| Formula | Symmetry | Theory | Elastic stiffness constant C33 [GPa] |
|---|---|---|---|
| Co2 Ge1 Sc2 | C2/c | ML-r2SCAN | 182 |
| Ag1 B2 Sr2 | Cmmm | ML-r2SCAN | 119 |
| Ag1 Au1 Ba8 N2 | P4/mmm | ML-r2SCAN | 36 |
| BaSrZn6TeS | R3m | ML-r2SCAN | 78 |
| Er1 La9 Si6 | I4/m | ML-r2SCAN | 89 |
| Ag3Nb4Ni6 | R-3m | ML-r2SCAN | 247 |
| Ga1 In2 Sn1 | Amm2 | ML-r2SCAN | 69 |
| Ca5Mg4Se2S11 | Cc | ML-r2SCAN | 96 |
| Ca1 Sn1 Te1 | Pnma | ML-r2SCAN | 66 |
| Ge1 S6 Se2 | R3 | ML-r2SCAN+rVV10 and r2SCAN | 27 |
| Rb2Zn(N3)4 | Pca21 | ML-r2SCAN | 25 |
| Ni2Pt2Cu3 | C2/m | ML-r2SCAN | 284 |
| C3 Hf2 Ti1 | P-3m1 | ML-r2SCAN | 500 |
| Ba2NiTe2F2 | P-4m2 | ML-r2SCAN+rVV10 | 63 |
| Al9 Be3 Ga4 V8 | P2/m | ML-r2SCAN | 244 |
| Y6TeSe5 | C2/m | ML-r2SCAN | 107 |
| silver zinc phosphate (AgZnPO4) | Pnnm | ML-r2SCAN | 114 |
| Cu1 Fe1 O6 Ta2 | R3 | ML-r2SCAN+U and HSE06 | 172 |
| O26 V6 Zn11 | P-1 | ML-r2SCAN | 164 |
| Ba4 O1 | I4/mmm | ML-r2SCAN+rVV10 | 27 |
| Li6 Sb1 Te2 | P-3m1 | ML-r2SCAN | 60 |
| TiPd3Cu2 | P4/mmm | ML-r2SCAN | 207 |
| Y6Co5Sn | Cmcm | ML-r2SCAN | 125 |
| Rb12Sm3ScSb8 | C2 | ML-r2SCAN+rVV10 | 27 |
| Cr3 F1 O5 | P-1 | ML-r2SCAN+U | 406 |
| Fe1 Li2 O2 | Pbcn | ML-r2SCAN | 147 |
| Cr2 Gd5 O12 | P1 | ML-r2SCAN+U and HSE06 | 240 |
| Bi1 C1 Hf12 O1 Sb1 | Pm | ML-r2SCAN | 211 |
| Bi3 S6 Y1 | P2_1/m | ML-r2SCAN+rVV10 | 74 |
| B2 Co5 Mn1 Ti2 | P4/mbm | ML-r2SCAN | 374 |
| La5 Se4 Sn1 | I4/m | ML-r2SCAN+rVV10 | 173 |
| Al9 La3 Zn2 | R3 | ML-r2SCAN | 137 |